Task: estimate the ML-r²SCAN result for a stack with a mixed oxide of beryllium (75%) and magnesium (25%) between amorphous SiO$_2$ and amorphous HfO$_2$ (remark: a learned potential made the glass; this method failed a lab check; the HfO2 is largely crystalline).
Answer: threshold voltage shift -0.029 V